Calculated results with some random noise added

{"formula": "beta-Si3N4", "sg": "P63/m", "case": "B on Si's site next to Si on N's site", "xc": "approximate HSE06", "remark": "B_Si–Si_N can rearrange into a lower defect", "E(2+/+) - E_VBM [eV]": 1.17}
{"formula": "2H-aluminum nitride", "case": "complex of substitutional Ga on the Al site and substitutional Zr on the Al site", "xc": "approximate HSE06", "E(+/0) - E_VBM [eV]": 4.51}
{"formula": "C-type yttrium oxide", "case": "complex of interstitial O and interstitial O", "xc": "approximate HSE06", "E(0/2-) - E_VBM [eV]": 2.01}
{"formula": "HfZrO4", "sg": "Pc", "case": "W on Hf's site next to Y on Hf's site, an ordered alloy", "xc": "approximate HSE06", "acceptor ionization energy (0/-) [eV]": 3.93}
{"formula": "corundum (alumina)", "case": "complex of substitutional La on the Al site and substitutional Y on the Al site", "xc": "approximate HSE06", "remark": "some electrons of La_Al–Y_Al(-2) may be the host's own", "E(-/2-) - E_VBM [eV]": 8.22}
{"formula": "zinc-blende gallium arsenide", "case": "complex of substitutional Cu on the Ga site and substitutional Zn on the Ga site", "xc": "approximate HSE06", "E(-/2-) - E_VBM [eV]": 0.31}
{"formula": "HfO2", "sg": "Pca21", "case": "Sc on Hf's site next to a vacancy of O", "xc": "approximate HSE06", "E(-/3-) - E_VBM [eV]": 5.87}
{"formula": "c-silicon", "case": "complex of S on a lattice site and Se on a lattice site", "xc": "approximate HSE06", "E(2+/+) - E_VBM [eV]": 0.86}
{"formula": "monoclinic zirconia", "case": "complex of substitutional Hf on the Zr site and interstitial O", "xc": "approximate HSE06", "E(2+/0) - E_VBM [eV]": 1.37}
{"formula": "wurtzite zinc oxide", "case": "zinc divacancy", "xc": "approximate HSE06", "remark": "the host may rearrange around v_Zn–v_Zn(-1)", "E(-/3-) - E_VBM [eV]": 1.44}
{"formula": "4H-silicon carbide", "case": "complex of substitutional O on the C site and a N interstitial defect", "xc": "approximate HSE06", "remark": "O_C–N_i(+1) can rearrange into a lower defect; O_C–N_i(0) can rearrange into a lower defect; O_C–N_i can rearrange into a lower defect", "E(+/0) - E_VBM [eV]": 2.39}